Al3CrO6 (space group R3)
functional: ML-r2SCAN and HSE06
electronic contribution to the dielectric constant: 3.49

Gd6CrO12 (space group R-3)
functional: ML-DFT-HSE06
electronic contribution to the dielectric constant: 5.10

Mo2DyCsO8 (space group No. 13), molybdenum-site niobium (Nb_Mo)
functional: an ML model of the study of a defect (r2SCAN, against HSE06's band edges)
remark: further charges may be stable
formation energy of the defect with the Fermi level at mid-gap, under growth conditions that favour it: 1.77 eV

RaCa5AsP9Pb2 (space group No. 14)
functional: ML-r2SCAN+rVV10
bulk modulus: 49.6 GPa